Values estimated by a neural network for possibly hypothetical materials (not simulated directly):

* orthorhombic BaInN5NbP (#70): ML-r2SCAN K0 136 GPa
* monoclinic Ba7N16Sr5W4 (#4): ML-r2SCAN K0 62 GPa